Output of a DFT surrogate for possibly hypothetical materials.

Formula	Symmetry	Functional	Result
ScPd3	Pm-3m	ML-r2SCAN meta-GGA	mean interband ε2 from 800 to 2500 nm 11
YAl₃AuB	P6/mmm, #191	ML-r2SCAN meta-GGA	rms Fermi velocity 6.9 ×10⁵ m/s